Estimated by a model fitted to DFT

[ML-estimated r²SCAN+rVV10] tetragonal Nb4O5(100)/cubic Ca(100): work of separation W_sep = 2.71 J m⁻²
[ML-estimated r²SCAN+rVV10] tetragonal Ti3Ge(110)/cubic NaBr(110) (remark: this method failed a lab check: work of separation): work of separation W_sep = 0.6 J m⁻²
[ML-estimated r²SCAN+rVV10] Fm-3m Pd(111) on P213 PdGa(110): work of separation W_sep = 3.85 J m⁻²
[ML-estimated r²SCAN+rVV10] cubic YIr2(111)/hexagonal HfB2(0001): work of separation W_sep = 5.31 J m⁻²